Approximate values from a learned model for materials that may not exist (not simulated directly)

When Na5VS4F2 in Amm2 is calculated with ML-r2SCAN shifted to the HSE06 gap, the lowest photon energy with direct absorption coefficient α_dir ≥ 10 μm⁻¹ is 2.3 eV.
When Zr6CrRu5 in Immm is calculated with ML-r2SCAN, the Im ε_inter at ħω = 1.5 eV is 29.
When monoclinic Zr2RuCu6 in C2/m, no. 12 is calculated with ML-r2SCAN, the Im ε_inter at ħω = 5 eV is 9.
When orthorhombic Sc6MgTa5 in Cmmm, no. 65 is calculated with ML-r2SCAN, the elastic anisotropy index Aᵁ is 1.2.
We ran ML-r2SCAN+U and HSE06 on orthorhombic Na3PaO4 in P212121, no. 19 and found that its electronic polarizability volume is 11 Å³ per formula unit.
We ran ML-r2SCAN on Ti6IrCu in Pmna and found that its electronic density of states at the Fermi level N(E_F) is 0.8 per eV per atom.
We ran ML-r2SCAN on tetragonal BaBi4In8 in I4/mmm, no. 139 and found that its 12 component of the elastic stiffness tensor in Voigt notation is 36 GPa.
When orthorhombic La4O4(PO4)Br in Pmn21, no. 31 is calculated with ML-r2SCAN, the vibrational free energy F_vib at T = 50 K is 61 meV atom⁻¹.
We ran ML-r2SCAN+rVV10 on hexagonal KMgCl3 in P63/mmc, no. 194 and found that its vibrational free energy F_vib at T = 100 K is 24 meV atom⁻¹.
When orthorhombic Ca3Au4Sn4 in Immm, no. 71 is calculated with ML-r2SCAN, the electronic density of states at the Fermi level N(E_F) is 0.38 per eV per atom.
We ran ML-r2SCAN+U and HSE06 on orthorhombic MoGa3O7 in Pnma, no. 62 and found that its electronic polarizability volume is 16 Å³ per formula unit.
When monoclinic K9UV5O20 in P21/c, no. 14 is calculated with ML-r2SCAN shifted to the HSE06 gap, the Abbe's number is 29.
When monoclinic SbIrS in P21, no. 4 is calculated with ML-r2SCAN shifted to the HSE06 gap, the ideal solar cell efficiency η (thickness L = 0.5 μm, direct absorption) is 14 %.
We ran ML-r2SCAN on monoclinic VRhIr2Pt2 in C2/m, no. 12 and found that its formation energy E_f calculated with spin–orbit coupling (SOC) is -0.3 eV atom⁻¹.
When orthorhombic Zn3BeO4 in Pmn21, no. 31 is calculated with ML-r2SCAN, the hydrostatic charge coefficient d_h (absolute value) is 0.4 pC/N.
We ran ML-r2SCAN on triclinic Zn3In3Ga2 in P-1, no. 2 and found that its Im ε_inter at ħω = 1 eV is 68.
We ran ML-r2SCAN+rVV10 on Sr4Zn3Cu4Pt in P2/m and found that its Im ε_inter at ħω = 0.75 eV is 44.
We ran ML-r2SCAN+rVV10 on hexagonal Sn2MoO6 in P63/mmc, no. 194 and found that its E(lowest non-FM order) − E(FM) is -4 meV per magnetic atom.
When trigonal Y2Zn6Pt in P-3m1, no. 164 is calculated with ML-r2SCAN, the electronic density of states at the Fermi level N(E_F) is 0.49 per eV per atom.
We ran ML-r2SCAN shifted to the HSE06 gap on Y6O8(O2) in C2/m and found that its coefficient of direct absorption for 589 nm light is 0 per μm.
When rhombohedral Ba2Zn15Ga2 in R-3m, no. 166 is calculated with ML-r2SCAN, the solar energy absorption of an opaque layer is 27 %.
When interstitial oxygen (O_i) in monoclinic Yb2O3 in C2/m, no. 12 (in the growth that favours it most) is calculated with ML-r2SCAN with HSE06 band edges (remark: further charges may be stable), the formation energy at the VBM for charge state +1 is 1.5 eV.
We ran ML-r2SCAN+rVV10 on orthorhombic KGaCl4 in P212121, no. 19 and found that its mean phonon frequency is 160 cm-1.
We ran ML-r2SCAN on ZrTa2Ti3N6 in C2/m and found that its volumetric mass density is 9 g/cc.
When monoclinic LaNi4 in C2/m, no. 12 is calculated with ML-r2SCAN, the Fermi velocity v_F (rms) is 2.5 ×10⁵ m/s.
When Mg2TiSn4W in Cmmm is calculated with ML-r2SCAN, the product of bulk resistivity and mean free path (ρ_0λ) along the optimal axis is 16 ×10⁻¹⁶ Ω m².
We ran ML-r2SCAN+rVV10 on rhombohedral RbCu4P2 in R-3m, no. 166 and found that its bare conduction-electron plasma energy E_p is 4.0 eV.
When tetragonal YCu4Al8Si in I4/mmm, no. 139 is calculated with ML-r2SCAN, the largest spin magnetic moment in an atom-centered sphere is 0.3 μB.
We ran ML-r2SCAN on Y3Au9Ga2 in Immm and found that its Im ε_inter at ħω = 0.75 eV is 68.
We ran ML-r2SCAN on hexagonal NiRh5In6 in P63/mmc, no. 194 and found that its absorption cross section per particle volume (C_abs/V) for a small sphere immersed in water, 700 to 1350 nm is 6.0 μm²/μm³.
We ran ML-r2SCAN+rVV10 on rhombohedral (S8)3(AsI3) in R3m, no. 160 and found that its 13 component of the elastic stiffness tensor in Voigt notation is 4 GPa.
When hexagonal Sm4EuNi3C in P63mc, no. 186 is calculated with ML-r2SCAN, the average elastic wave velocity v_m is 2.0 km s⁻¹.